According to ML-DFT (PBEsol), orthorhombic Hf4TlZnS3 in Cmcm has a formation energy of -1.0 eV/atom. At the ML-HSE06 hybrid DFT level, BaCaBr4 in I4mm shows an estimated band gap of 5.5 eV. At the ML-r2SCAN+rVV10 with HSE06 band edges level, the R-3m CdCN2(01-12)/Pnma Sr2Sn(100) heterojunction shows a valence offset (film less substrate) of -2.3 eV. At the ML-r2SCAN+rVV10 level, CuC6H10O4Br2·2H2O in P21 shows a bulk modulus of 18 GPa. At the ML-r2SCAN meta-GGA level, orthorhombic CsLiFeSe2 in Cmme shows a hole mass of 9 m_e. According to ML-r2SCAN+rVV10, monoclinic C8H20N4P2S2 in Cc has a formation energy of -0.2 eV/atom. According to ML-r2SCAN+rVV10 with HSE06 band edges, Pnma YAlO3(001) on Pnma NdGaO3(001), fit 2 (remark: 4f levels left out) has a valence offset (film less substrate) of -0.1 eV. At the ML-r2SCAN meta-GGA level, a-In-Zn-Sn-O (cation ratio In:Zn:Sn = 40:31:29) (remark: a learned potential made the glass) shows a static dielectric constant of 15.